Estimated by a model fitted to DFT

When R-3m KLaTe2(0001) on R-3 MgPdF6(0001) is calculated with ML-r2SCAN+rVV10, the work of separation is 1.03 J/m².
We ran ML-r2SCAN+rVV10 on a dizirconium silicide (101) (I4/mcm)/LaZn5 (10-10) (P6/mmm) junction and found that its work of separation is 2.93 J/m².
We ran ML-r2SCAN+rVV10 on a Ta3Al2C (110) (P4_132)/AlInP2 (112) (P-4m2) [zincblende (110)] junction (remark: this method failed a lab check: work of separation) and found that its work of separation is 2.3 J/m².
We ran ML-r2SCAN+rVV10 on Im-3m Na(100) on Pnma BiCuS2(001) (remark: this method failed a lab check: work of separation) and found that its work of separation is 1.06 J/m².
We ran ML-r2SCAN+rVV10 on a Cu3Au (110) (Pm-3m)/gallium (111) (Cmce) junction and found that its work of separation is 2.51 J/m².
We ran ML-r2SCAN+rVV10 on an iron platinum (101) (P4/mmm)/pentavanadium trisilicide (100) (I4/mcm) junction and found that its work of separation is 4.42 J/m².
When a titanium diboride (0001) (P6/mmm)/iridium (110) (Fm-3m) junction is calculated with ML-r2SCAN+rVV10, the work of separation is 6.86 J/m².
We ran ML-r2SCAN+rVV10 on I4/mmm Y2BiO2(101) on P6/mmm Li3N(10-10) (remark: this method failed a lab check: work of separation) and found that its work of separation is 1.55 J/m².
When a Nb2AlC (0001) (P6_3/mmc)/dimolybdenum carbide (010) (Pbcn) junction is calculated with ML-r2SCAN+rVV10, the work of separation is 5.17 J/m².
When a cesium hexachloroplumbate(IV) (110) (Fm-3m)/CsS (101) (Immm) junction is calculated with ML-r2SCAN+rVV10, the work of separation is 0.42 J/m².
We ran ML-r2SCAN+rVV10 on a lithium (100) (Im-3m)/Nb2Se (001) (C2/m) junction and found that its work of separation is 1.23 J/m².
We ran ML-r2SCAN+rVV10 on a calcium (100) (Fm-3m)/LaGa2 (10-11) (P6/mmm) junction and found that its work of separation is 1.55 J/m².